Machine-learning estimates, not calculations

ML-HSE06 gives Se migration by the interstitial mechanism in HfZrO4 (space group Pc) (ordered ferroelectric, charge +2) a migration barrier of 1.52 eV.